1. cubic PdIn6Y2O8 in P4332, no. 212, at a temperature of 300 K: ML-r2SCAN meta-GGA lattice thermal conductivity without isotope scattering 6.9 W/m·K